## Si0.6875Ge0.3125/Si0.65625Ge0.34375 interface grown on GaAs(110)
ML-HSE06 with spin–orbit coupling results
remark: this method failed a lab check
electron barrier from Si0.6875Ge0.3125 into Si0.65625Ge0.34375: 0.03 eV

## In0.5625Ga0.4375As/Hg0.1875Mg0.8125Se on GaSb(001)
ML-HSE06 with spin–orbit coupling results
remark: this method failed a lab check
electron barrier from In0.5625Ga0.4375As into Hg0.1875Mg0.8125Se: 0.73 eV

## In0.5Al0.5As/InAs interface grown on InP(110)
ML-HSE06 with spin–orbit coupling results
remark: this method failed a lab check
electron barrier from In0.5Al0.5As into InAs: -0.61 eV

## InAs/Al0.5Ga0.5As0.5625Sb0.4375 interface grown on GaAs0.375Sb0.625(001)
ML-HSE06 with spin–orbit coupling results
remark: this method failed a lab check
electron barrier from InAs into Al0.5Ga0.5As0.5625Sb0.4375: 1.05 eV

## In0.375Ga0.625P/ZnS0.4375Te0.5625 interface grown on In0.25Al0.75As(001)
ML-HSE06 with spin–orbit coupling results
remark: this method failed a lab check
electron barrier from In0.375Ga0.625P into ZnS0.4375Te0.5625: 0.35 eV

## Si0.3125Ge0.6875/Si0.5Ge0.5 interface grown on Ge(001)
ML-HSE06 with spin–orbit coupling results
remark: this method failed a lab check
electron barrier from Si0.3125Ge0.6875 into Si0.5Ge0.5: -0.20 eV

## In0.4375Ga0.5625As/Zn0.25Cd0.125Mg0.625S0.875Te0.125 interface grown on GaP0.6875Sb0.3125(001)
ML-HSE06 with spin–orbit coupling results
remark: this method failed a lab check
electron barrier from In0.4375Ga0.5625As into Zn0.25Cd0.125Mg0.625S0.875Te0.125: 0.65 eV

## GaSb/Al0.375Ga0.625Sb on InP(001)
ML-HSE06 with spin–orbit coupling results
remark: this method failed a lab check
electron barrier from GaSb into Al0.375Ga0.625Sb: 0.01 eV

## In0.875Ga0.125As0.125P0.875/In0.25Al0.0625Ga0.6875As interface grown on InP(001)
ML-HSE06 with spin–orbit coupling results
remark: this method failed a lab check
electron barrier from In0.875Ga0.125As0.125P0.875 into In0.25Al0.0625Ga0.6875As: -0.14 eV

## In0.3125Ga0.6875Sb/Al0.875Ga0.125Sb on In0.5Ga0.5Sb(001)
ML-HSE06 with spin–orbit coupling results
remark: this method failed a lab check
electron barrier from In0.3125Ga0.6875Sb into Al0.875Ga0.125Sb: 0.68 eV

## MgS0.3125Te0.6875/InAs0.5Sb0.5 interface grown on GaSb(001)
ML-HSE06 with spin–orbit coupling results
remark: this method failed a lab check
electron barrier from MgS0.3125Te0.6875 into InAs0.5Sb0.5: -1.30 eV

## GaP/In0.0625Al0.9375As0.3125P0.6875 interface grown on Si(110)
ML-HSE06 with spin–orbit coupling results
remark: this method failed a lab check
electron barrier from GaP into In0.0625Al0.9375As0.3125P0.6875: -0.46 eV

## ZnS0.625Te0.375/In0.125Al0.0625Ga0.8125As0.3125P0.6875 interface grown on In0.4375Ga0.5625P(001)
ML-HSE06 with spin–orbit coupling results
remark: this method failed a lab check
electron barrier from ZnS0.625Te0.375 into In0.125Al0.0625Ga0.8125As0.3125P0.6875: 0.01 eV

## AlN/In0.0625Al0.25Ga0.6875N interface grown on GaN(0001)
ML-HSE06 with spin–orbit coupling results
remark: this method failed a lab check
electron barrier from AlN into In0.0625Al0.25Ga0.6875N: -1.29 eV

## AlSb/In0.9375Ga0.0625As interface grown on InAs0.875P0.125(001)
ML-HSE06 with spin–orbit coupling results
remark: this method failed a lab check
electron barrier from AlSb into In0.9375Ga0.0625As: -1.34 eV

## Al0.1875Ga0.8125As/GaAs0.5625Sb0.4375 interface grown on InP(001)
ML-HSE06 with spin–orbit coupling results
remark: this method failed a lab check
electron barrier from Al0.1875Ga0.8125As into GaAs0.5625Sb0.4375: 0.06 eV